These calculated values have been blurred a little, so none is exact.

We report the approximate HSE06 metastable trap level E_t − E_v (5+/4+) for an Y substitutional on Al next to a C substitutional on O (YAl–CO) in corundum (Al2O3) (remark: C_O–Y_Al(+4) may not be converged; the host may rearrange around C_O–Y_Al(+4)) as about 0.57 eV.
Note on the interface between the GaAs film and the Ge(110) substrate: VBO (GaAs relative to Ge) with approximate HSE06 is about -0.39 eV.
Note that the approximate HSE06 ΔE_seg (Si0.5Ge0.5 bulk → interface) for an interstitial Cu atom at the Si0.5Ge0.5-on-Si(111) interface (1.95×10¹⁴ per cm²) (remark: another sort of site lies lower; the alloy is an ordered stand-in) is about -0.19 eV.
The predicted segregation energy per defect for the C-doped Cu Σ19(116) grain boundary (interstitial site 1 + large-volume substitutional site), using approximate r2SCAN (VASP, on a learned potential's structure, mesh ang: 24), is about -1.52 eV.
With approximate r2SCAN, the upper bound for the barrier height of long-range 3-D migration for W diffusing interstitially in HfSiO4 (#141, zircon-type, 6+ charge state) is 1.6 eV.
Using approximate PBE0, we find that the E_bind for F_O⁺ + N_O³⁺ → (F_O-N_O)⁴⁺ (isolated defects minus complex) for F on O's site next to N on O's site in InGaZnO4 (P2/m, an ordered alloy) (remark: F_O–N_O(+4) may not be converged; the host may rearrange around N_O(+3); N_O(+3) may not be converged) is -1.87 eV.
We report the approximate HSE06 (Ansatz, on a learned potential's structure, coarse mesh) segregation energy per defect for the B-doped W Σ9(114) grain boundary (interstitial site 1) as about -4.19 eV.
Method: approximate r2SCAN; property: ΔE_seg (bulk Ge → interface); structure: substitutional Ga on Ge or Si sites at the Ge/Si(110) interface (0.8×10¹⁴ per cm²); value: 0.1 eV.
The approximate r2SCAN value of the monovacancy formation energy for Ag migration by the vacancy mechanism in Al (Fm-3m, fcc, on Al's site, paired with a vacancy of Al) is 1.50 eV.
For the E_bind for neutral pair from neutral constituents (isolated defects minus complex) for an Al substitutional next to an Al substitutional (AlSi–AlSi) in Si, the approximate HSE06 value is about 1.09 eV.
For a Σ27(552) molybdenum grain boundary with sulfur occupying interstice 1, the segregation energy per defect at the approximate LDA (Quantum ESPRESSO, on a learned potential's structure) level of theory is -2.68 eV.
When Vac_As-mediated S_As diffusion in GaAs (2- charge state) is treated with approximate HSE06, the 3D migration energy barrier E_m is 3.29 eV.
Evaluating the CBO (second layer relative to the first layer) for the interface of GaAs with InxAl1−xP (x = 0.1875), pseudomorphic on GaP0.75Sb0.25(001) with approximate HSE06 + spin-orbit coupling gives -0.3 eV.
With approximate r2SCAN+rVV10 with HSE06 band edges, the CBO (film relative to the substrate) for Cmcm InPO4(011) on Pna21 ZnSiN2(010) is about -1.46 eV.
Approximate r2SCAN predicts the monovacancy formation energy for Vac_Ta-mediated Ni_Ta diffusion in Ta (#229, bcc) to be about 3.29 eV.
In the case of Pa-3 PtAs2(100) on F-43m GaSb(100), the VBO (film relative to the substrate) from approximate r2SCAN+rVV10 with HSE06 band edges is about -0.2 eV.
Method: approximate r2SCAN; property: ΔE_seg (AlAs bulk → interface); structure: Ge in place of Al or Ga at the interface of AlAs on GaAs(001) (0.78×10¹⁴ per cm²); value: 0.04 eV.
For an interfacial P_Ge or P_Si defect in the Si0.5Ge0.5/Si(110) heterostructure (1.19×10¹⁴ per cm²) (remark: the alloy is an ordered stand-in), approximate r2SCAN gives the ΔE_seg (Si0.5Ge0.5 bulk → interface) as 0.0 eV.
